Q: What does ML-r2SCAN+U give for Tl and V on each other's sites in Tl3VF6 [P21/c] (charge: 0)?
A: The antisite pair formation energy (nearby sites) is 1.78 eV.

Task: estimate the ML-r2SCAN result for the (101) surface plane of Er3Tl [Pnma].
Answer: work function 3.43 eV

Task: estimate the ML-r2SCAN result for Cu2CdSnTeS3 [Cm].
Answer: average electron effective mass 0.103 m_0

Q: What does ML-r2SCAN+rVV10 give for Sn4PdTe3 [R3m]?
A: The modulus of elasticity in shear is 15.4 GPa.

Task: estimate the ML-r2SCAN+rVV10 result for tetragonal MnIr(110) on cubic SiC2N4(110) (remark: this method failed a lab check).
Answer: work of separation 1.05 J m-2

Q: What does ML-r2SCAN with HSE06 band edges give for a nitrogen-on-oxygen substitution in Zn3(SbO4)2 [P2_1/c] (in the growth that favours it most) (remark: further charges may be stable)?
A: The formation energy with the Fermi level at midgap is 3.67 eV.

Q: What does ML-r2SCAN give for BiAs3O9 [P2_1/m]?
A: The hole effective mass is 2.78 m_0.

Q: What does ML-HSE06 give for LaHf2Zn2InIr2 [P4/nmm]?
A: The predicted band-gap energy is 0.00 eV.

Task: estimate the ML-r2SCAN result for the (100) surface plane of LiCN [Pnma].
Answer: E_ads(H) from r2SCAN 1.43 eV

Task: estimate the ML-r2SCAN+rVV10 with HSE06 band edges result for the Al-terminated γ-LiAlO2-type LiAlO2(101)/Sc(0001) interface.
Answer: n-SBH 2.03 eV

Q: What does ML-r2SCAN give for Ba7Er2Ni3Au4 [R-3m]?
A: The modulus of elasticity in shear is 8.5 GPa.

Q: What does ML-r2SCAN+rVV10 with HSE06 band edges give for TiSi2(021) (Cmcm)/trigonal SrGeTeO6(11-20) (remark: this method failed a lab check)?
A: The n-SBH is 0.94 eV.

Q: What does ML-r2SCAN give for InAlP2(110) covered by NbSi2?
A: The interfacial energy is 1.47 J m-2.

Q: What does ML-HSE06 give for Sr3CuBi4N3O6 [P2_1/c]?
A: The ε_inf is 6.08.

Task: estimate the ML-r2SCAN result for Sr4Ca8InGa9 [Cmcm].
Answer: unscreened plasma frequency 2.21 eV

Q: What does ML-r2SCAN+rVV10 with HSE06 band edges give for the rhombohedral perovskite-type LaAlO3(10−10)/Sb(0001) interface?
A: The n-SBH is 2.23 eV.

Task: estimate the ML-r2SCAN+rVV10 result for rhombohedral CaCN2(01-12) on foordite SnNb2O6(100) (remark: this method failed a lab check).
Answer: work of separation 0.48 J m-2

Task: estimate the ML-r2SCAN+rVV10 with HSE06 band edges result for a bromine-on-selenium substitution in InGeSe [R-3m] (in the growth that favours it most) (remark: further charges may be stable).
Answer: formation energy with the Fermi level at midgap 0.50 eV

Q: What does ML-r2SCAN+U give for CsInO2 [Pbca]?
A: The ΔH_f is -1.74 eV/atom.

Task: estimate the ML-r2SCAN result for the (02-21) surface plane of Mg8Ag21Al3 [R3m].
Answer: E_ads(F) from r2SCAN -1.95 eV

Q: What does ML-r2SCAN with HSE06 band edges give for a silicon-on-boron substitution in kotoite-type Mg3(BO3)2 (remark: further charges may be stable)?
A: The E(0/+) - E_VBM is 4.55 eV.

Q: What does ML-r2SCAN+rVV10 with HSE06 band edges give for Pm-3m VRh3(110) on Pm-3m SrTiO3(110) (remark: this method failed a lab check)?
A: The n-SBH is 0.28 eV.

Q: What does ML-r2SCAN+rVV10 give for amorphous Hf50Ta42Y8 oxide (remark: a learned potential made the glass)?
A: The formation energy per atom (E_form) is -3.44 eV/atom.

Task: estimate the ML-r2SCAN+rVV10 result for C36H30Bi2N2O4Pd [P-1].
Answer: average electron effective mass 7.2 m_0